Surrogate-model predictions

the fcc Ni(100)/InSe(0001) [P6$_3$/mmc] interface was studied in estimated r²SCAN+rVV10 (remark: this method failed a lab check: work of separation), where its work of separation per unit area equals 1.34 J m⁻².
Within estimated r²SCAN+rVV10, the cubic ScPt$_3$(111)/tetragonal MnAl(001) interface is found to have a work of separation per unit area of 3.92 J m⁻².
P63/mmc C(0001) on I4/mmm K2MgH4(001) was studied in estimated r²SCAN+rVV10 (remark: this method failed a lab check: work of separation), where its work of separation per unit area equals 0.36 J m⁻².
Within estimated r²SCAN+rVV10, the monoclinic Ni$_3$Sn$_4$(100)/rhombohedral Al$_2$O$_3$(11$\bar{2}$3) interface (remark: this method failed a lab check: work of separation) is found to have a work of separation per unit area of 1.45 J m⁻².
Within estimated r²SCAN+rVV10, the cubic Si(100)/perovskite YCrO$_3$(001) interface is found to have a work of separation per unit area of 2.47 J m⁻².
Im-3m Fe(110) on P63mc KSnAs(10-10) was studied in estimated r²SCAN+rVV10 (remark: this method failed a lab check: work of separation), where its work of separation per unit area equals 1.51 J m⁻².
the SiO$_2$(101) [P4$_1$2$_1$2]/chalcopyrite CuBS$_2$(103) interface was studied in estimated r²SCAN+rVV10, where its work of separation per unit area equals 1.93 J m⁻².
Within estimated r²SCAN+rVV10, the tetragonal V$_8$N(100)/cubic ZrO$_2$(110) interface (remark: this method failed a lab check: work of separation) is found to have a work of separation per unit area of 2.6 J m⁻².
Within estimated r²SCAN+rVV10, the CsCl-type YbIn(110)/GaSe(0001) [P6$_3$/mmc] interface (remark: this method failed a lab check: work of separation) is found to have a work of separation per unit area of 0.66 J m⁻².
a film of Hf(0001) on RuO$_2$(101) was studied in estimated r²SCAN+rVV10 (remark: this method has passed no lab check, and failed one on pairs that react), where its interface separation energy equals 5.88 J m⁻².
Within estimated r²SCAN+rVV10, the cubic SrTl(111)/cubic VN(100) interface is found to have a work of separation per unit area of 1.11 J m⁻².
Within estimated r²SCAN+rVV10, the orthorhombic Pd$_7$Se$_4$(110)/orthorhombic KCuO$_2$(110) interface (remark: this method failed a lab check: work of separation) is found to have a work of separation per unit area of 0.88 J m⁻².
the body-centered tetragonal In(110)/rhombohedral RbSmO$_2$(10$\bar{1}$4) interface was studied in estimated r²SCAN+rVV10 (remark: this method failed a lab check: work of separation), where its work of separation per unit area equals 0.57 J m⁻².
Within estimated r²SCAN+rVV10, the hexagonal Cd(10$\bar{1}$0)/antifluorite K$_2$Te(111) interface (remark: this method failed a lab check: work of separation) is found to have a work of separation per unit area of 0.35 J m⁻².
the cubic LaRh$_2$(110)/pyrochlore La$_2$Zr$_2$O$_7$(110) interface was studied in estimated r²SCAN+rVV10 (remark: this method failed a lab check: work of separation), where its work of separation per unit area equals 1.26 J m⁻².
Pm-3m Sr3BiN(100) on F-43m CuCl(100) was studied in estimated r²SCAN+rVV10, where its work of separation per unit area equals 1.32 J m⁻².
Pnma Ni2Ge(100) on Pnma YF3(101) was studied in estimated r²SCAN+rVV10 (remark: this method failed a lab check: work of separation), where its work of separation per unit area equals 0.53 J m⁻².
the tetragonal TiSb$_2$(101)/orthorhombic YBO$_3$(100) interface was studied in estimated r²SCAN+rVV10 (remark: this method failed a lab check: work of separation), where its work of separation per unit area equals 1.4 J m⁻².
the hexagonal Zn(10$\bar{1}$0)/bcc W(110) interface was studied in estimated r²SCAN+rVV10, where its work of separation per unit area equals 3.11 J m⁻².
the rhombohedral LaAlO$_3$(11$\bar{2}$0)/cubic RbCaF$_3$(110) interface was studied in estimated r²SCAN+rVV10, where its work of separation per unit area equals 1.31 J m⁻².
F-43m YNiBi(110) on Fm-3m KH(110) was studied in estimated r²SCAN+rVV10, where its work of separation per unit area equals 0.76 J m⁻².
the cubic SrZrO$_3$(100)/rhombohedral KYS$_2$(10$\bar{1}$4) interface was studied in estimated r²SCAN+rVV10, where its work of separation per unit area equals 1.48 J m⁻².
Within estimated r²SCAN+rVV10, I4/m Nb4N5(100) on Fm-3m Cu(100) is found to have a work of separation per unit area of 2.03 J m⁻².
a film of K(110) on SrF$_2$(110) was studied in estimated r²SCAN+rVV10 (remark: this method failed a lab check: a work of adhesion's change between two substrates), where its interface separation energy equals 0.32 J m⁻².
Within estimated r²SCAN+rVV10, the η′-Cu$_6$Sn$_5$(100)/fcc Cu(110) interface is found to have a work of separation per unit area of 2.59 J m⁻².
the tetragonal TaTe$_4$(100)/cubic V$_3$Ge(110) interface was studied in estimated r²SCAN+rVV10, where its work of separation per unit area equals 2.84 J m⁻².
the D03 LaMg$_3$(100)/cubic GaP(110) interface was studied in estimated r²SCAN+rVV10 (remark: this method failed a lab check: work of separation), where its work of separation per unit area equals 1.75 J m⁻².
the WC-type ZrTe(10$\bar{1}$1)/tetragonal Nb$_5$Te$_4$(110) interface was studied in estimated r²SCAN+rVV10, where its work of separation per unit area equals 1.43 J m⁻².
Within estimated r²SCAN+rVV10, the hexagonal LaZn$_5$(11$\bar{2}$1)/trigonal CaIr$_2$P$_2$(10$\bar{1}$0) interface (remark: this method failed a lab check: work of separation) is found to have a work of separation per unit area of 2.41 J m⁻².
P63/mmc Hf(10-11) on R-3m BaTiF6(01-12) was studied in estimated r²SCAN+rVV10 (remark: this method failed a lab check: work of separation), where its work of separation per unit area equals 1.75 J m⁻².
Within estimated r²SCAN+rVV10, the rhombohedral SrSn$_2$As$_2$(0001)/hexagonal LaGa$_2$(0001) interface is found to have a work of separation per unit area of 1.72 J m⁻².
Within estimated r²SCAN+rVV10, the tetragonal PdS(001)/cubic SnF$_3$(100) interface is found to have a work of separation per unit area of 0.45 J m⁻².